The numbers that follow are not calculations or measurements: all are machine-learned estimates of what the specified method would give. Some random noise has been added.

For Cd on Ge's site next to interstitial Pt in zinc-blende SiGe (F-43m, an ordered alloy), we find the ML-estimated HSE06 hybrid DFT E_bind (energy released on pairing) for neutral defects to be about 1.73 eV.
At the ML-estimated HSE06 hybrid DFT level, the interstitial binding energy (relative to the existing neutral cluster and a distant neutral interstitial, positive if bound) for one Pt atom in an interstitial position bound to the vacancy-dopant cluster As3V in diamond cubic elemental silicon (#227) is 3.4 eV.
The ML-estimated HSE06 hybrid DFT complex binding energy for neutral defects (positive = bound) for the (Mn_{Ge} + Sr_{Si}) complex in zinc blende Si₀.₅Ge₀.₅ (ordered alloy phase) is 1.7 eV.
For an extra Ag atom between lattice sites trapped by a monovacancy with four Sn substituted in its first shell in diamond cubic Si (Fd-3m), we find the ML-estimated HSE06 hybrid DFT interstitial trapping energy (energy before capture minus energy after, neutral charge states throughout) to be about 1.95 eV.
Based on ML-estimated HSE06 hybrid DFT, the Eb (energy cost of separating the pair) for neutral pair from neutral constituents for the O_i-Zr_i associate in zincblende Si0.5Ge0.5 (modeled as an ordered alloy) is estimated at about 0.6 eV.
